Machine-learning estimates, not calculations

Q: What does estimated HSE06 give for substitutional Zn on the Al site directly beside substitutional Si on the O site in α-Al2O3?
A: The binding energy for E_F pinned at mid-gap is 0.48 eV.